# Approximate values from a learned model

Ag1 Ir1 O4 Pt1 (No. 74) by ML-r2SCAN meta-GGA -> formation energy per atom including spin-orbit coupling -0.6 eV per atom
Pd5 Ta2 (No. 166) by ML-r2SCAN meta-GGA -> formation energy per atom including spin-orbit coupling -0.3 eV per atom